# A fitted model's guesses for possibly hypothetical materials

When the BaZnClF3(110) surface [#36] is calculated with ML-r²SCAN, the γ_surf is 0.44 J/m^2. We ran ML-r2SCAN with HSE06 band edges on the Pt/ZnO(0001) contact (remark: this method failed a lab check) and found that its n-type barrier height is 1.07 eV.